Surrogate-model predictions

| formula | symmetry | case | theory | remark | result |
|---|---|---|---|---|---|
| monoclinic HfO$_2$ | - | $\mathrm{Na_{Hf}}$-$\mathrm{Ti_{Hf}}$ | ML-estimated DFT-HSE06 | - | E$_b$ ($\mathrm{Na_{Hf}}$′′′ + $\mathrm{Ti_{Hf}}^{×}$ → ($\mathrm{Na_{Hf}}$–$\mathrm{Ti_{Hf}}$)′′′, > 0 is attractive) 0.46 eV |
| rock salt MgO | Fm$\bar{3}$m, No. 225 | migration of the $\mathrm{Mn_{Mg}}$–$\mathrm{v_{Mg}}$ pair, q=+1 | estimated DFT-r2SCAN | - | migration barrier 3.07 eV |
| zinc blende GaAs | F$\bar{4}$3m, No. 216 | $\mathrm{Se_{As}}$-$\mathrm{Sn_{Ga}}$ | ML-predicted DFT-HSE06 | - | E$_b$ (neutral defects, > 0 is attractive) 0.16 eV |
| tetragonal SrTiO3 | I4/mcm | Al on Ti's site next to interstitial Cr | ML-predicted DFT-HSE06 | shallow levels aren't counted | (2+/1+) thermodynamic transition level above the valence band edge 1.73 eV |
| alpha-quartz SiO2 | P3221 | Ge on Si's site next to interstitial Li | ML-DFT-HSE06 | shallow levels aren't counted | (1+/1−) thermodynamic transition level above the valence band edge 5.45 eV |
| m-ZrO$_2$ | - | $\mathrm{Si_{Zr}}$-$\mathrm{N_{i}}$ | ML-DFT-HSE06 | shallow levels aren't counted | (1+/1−) thermodynamic transition level above the valence band edge 2.66 eV |
| bixbyite In2O3 | Ia-3 | Ca on In's site next to P on O's site | ML-DFT-HSE06 | - | E$_b$ (Fermi energy at the conduction band edge, > 0 is attractive) -0.44 eV |
| InGaZnO4 | P2/m | Ca on Ga's site next to a vacancy of O, an ordered alloy | ML-DFT-HSE06 | - | E$_b$ ($\mathrm{Ca_{Ga}}$′ + $\mathrm{v_{O}}^{×}$ → ($\mathrm{Ca_{Ga}}$–$\mathrm{v_{O}}$)′, > 0 is attractive) 0.28 eV |
| alpha-Al$_2$O$_3$ | - | carbon at the aluminum position next to a vanadium interstitial | ML-DFT-HSE06 | - | E$_b$ ($\mathrm{C_{Al}}$′′′ + $\mathrm{vanadium_{i}}^{×}$ → ($\mathrm{C_{Al}}$–$\mathrm{vanadium_{i}}$)′′′, > 0 is attractive) 4.55 eV |
| h-BN | P6$_3$/mmc, No. 194 | $\mathrm{Sc_{B}}$-$\mathrm{v_{B}}$ | ML-DFT-HSE06 | - | E$_b$ ($\mathrm{Sc_{B}}^{×}$ + $\mathrm{v_{B}}^{×}$ → ($\mathrm{Sc_{B}}$–$\mathrm{v_{B}}$)$^{×}$, > 0 is attractive) 3 eV |
| beta-Si$_3$N$_4$ | - | $\mathrm{Br_{N}}$-$\mathrm{C_{N}}$ | estimated DFT-HSE06 | shallow levels aren't counted | (1−/3−) thermodynamic transition level above the valence band edge 5.67 eV |
| 4H-SiC | P63mc | Cl on C's site next to F on C's site | estimated DFT-HSE06 | shallow levels aren't counted | (2+/1+) thermodynamic transition level above the valence band edge 2.2 eV |
| anatase TiO$_2$ | - | $\mathrm{Y_{Ti}}$-$\mathrm{Na_{i}}$ | ML-estimated DFT-HSE06 | - | E$_b$ ($\mathrm{Y_{Ti}}^{×}$ + $\mathrm{Na_{i}}^{•}$ → ($\mathrm{Y_{Ti}}$–$\mathrm{Na_{i}}$)$^{•}$, > 0 is attractive) 0.02 eV |
| ZnTe | F$\bar{4}$3m, No. 216 | $\mathrm{Co_{i}}$-$\mathrm{Co_{i}}$ | estimated DFT-HSE06 | - | E$_b$ ($\mathrm{Co_{i}}^{×}$ + $\mathrm{Co_{i}}^{×}$ → ($\mathrm{Co_{i}}$–$\mathrm{Co_{i}}$)$^{×}$, > 0 is attractive) 0.59 eV |
| wurtzite AlN | - | $\mathrm{Cl_{N}}$-$\mathrm{Ga_{N}}$ | estimated DFT-HSE06 | shallow levels aren't counted | (3+/2+) thermodynamic transition level below the conduction band edge 4.23 eV |
| zinc blende InP | F$\bar{4}$3m, No. 216 | potassium hopping between interstitial positions, q=+1 | ML-DFT-r2SCAN | - | migration barrier 1.18 eV |
| Cu$_2$O | Pn$\bar{3}$m, No. 224 | $\mathrm{Be_{Cu}}$-$\mathrm{Sr_{Cu}}$ | surrogate DFT-HSE06 | - | E$_b$ (neutral defects, > 0 is attractive) 1.2 eV |
| β-Ga$_2$O$_3$ | C2/m, No. 12 | tantalum hopping between interstitial positions, q=+2 | ML-DFT-r2SCAN | - | migration barrier 1.22 eV |
| zinc blende CdTe | F$\bar{4}$3m, No. 216 | carbon hopping between interstitial positions, q=0 | ML-DFT-r2SCAN | - | migration barrier 0.71 eV |
| Si2N2O | Cmc21 | Al on Si's site next to W on Si's site | ML-predicted DFT-HSE06 | shallow levels aren't counted | (1+/0) thermodynamic transition level above the valence band edge 2.87 eV |
| cassiterite (SnO$_2$) | - | $\mathrm{Ga_{Sn}}$-$\mathrm{Mo_{Sn}}$ | ML-DFT-HSE06 | - | E$_b$ ($\mathrm{Ga_{Sn}}$′ + $\mathrm{Mo_{Sn}}^{•}$ → ($\mathrm{Ga_{Sn}}$–$\mathrm{Mo_{Sn}}$)$^{×}$, > 0 is attractive) 0.59 eV |
| diamond-cubic Ge | Fd$\bar{3}$m, No. 227 | carbon hopping between interstitial positions, q=+2 | surrogate DFT-r2SCAN | - | migration barrier 0.65 eV |
| hexagonal La$_2$O$_3$ | - | $\mathrm{Ge_{La}}$-$\mathrm{P_{La}}$ | ML-DFT-HSE06 | - | E$_b$ ($\mathrm{Ge_{La}}$′ + $\mathrm{P_{La}}$′′ → ($\mathrm{Ge_{La}}$–$\mathrm{P_{La}}$)′′′, > 0 is attractive) 0.9 eV |
| zinc blende AlAs | F$\bar{4}$3m, No. 216 | tantalum hopping between interstitial positions, q=+1 | estimated DFT-r2SCAN | - | migration barrier 1.77 eV |